Machine-learning estimates, not calculations

We ran ML-estimated HSE06 on a germanium dopant on a silicon site neighboring a vanadium interstitial in 3C-silicon carbide (remark: shallow levels aren't counted) and found that its E(+3/+2) - E_VBM is 0.49 eV.
We ran ML-estimated HSE06 on the beryllium–magnesium complex (Be_Hf–Mg_Hf) in baddeleyite-type hafnia and found that its binding energy of the complex (Be_Hf (q = -1) + Mg_Hf (q = 0) ⇌ (Be_Hf-Mg_Hf) (q = -1), positive if bound) is 1.45 eV.